According to ML-DFT (r2SCAN), rhombohedral Cu6CdNi [R-3m] has a volume of 12.4 Å³ per atom.
At the ML-DFT (r2SCAN) level, trigonal YMnAsO6 [P312] (evaluated at temperature T = 300 K) shows a lattice thermal conductivity in 100 nm grains of 9.3 W/(m K).
According to ML-DFT (r2SCAN), Rh2PdZr3 [Cmmm] has an interband ε2 (3 eV) of 9.9.
According to ML-DFT (r2SCAN), orthorhombic La4RhSi3 [Pmm2] has a unscreened plasma energy of free electrons of 2.42 eV.